Surrogate-model predictions

1. ScGe2(021) (Cmcm)/ZrGe2(010) (Cmcm): ML-r2SCAN+rVV10 work of separation per unit area 2.34 J m⁻²
2. Mo3Si(100) (Pm-3n)/Ga2O3(10-11) (R-3c): ML-r2SCAN+rVV10 (remark: this method failed a lab check: work of separation) work of separation per unit area 2.64 J m⁻²
3. RbTmS2(10-11) (R-3m)/BaAgSb(10-12) (P63/mmc): ML-r2SCAN+rVV10 work of separation per unit area 0.66 J m⁻²
4. LuPd(110) (Pm-3m)/Cu2HgGeS4(103) (I-42m): ML-r2SCAN+rVV10 (remark: this method failed a lab check: work of separation) work of separation per unit area 2.15 J m⁻²
5. Im-3m Li(110) on P63/mmc V2AlC(10-10): ML-r2SCAN+rVV10 work of separation per unit area 1.72 J m⁻²
6. Pmmn Cu3Al(100) on Pnma Nb2C(100): ML-r2SCAN+rVV10 work of separation per unit area 3.21 J m⁻²
7. Be(10-10) (P63/mmc)/YTaO4(11-1) (P2/c): ML-r2SCAN+rVV10 (remark: this method failed a lab check: work of separation) work of separation per unit area 1.31 J m⁻²
8. CdS(10-10) (P63mc)/SrMg2Sb2(0001) (P-3m1): ML-r2SCAN+rVV10 work of separation per unit area 0.79 J m⁻²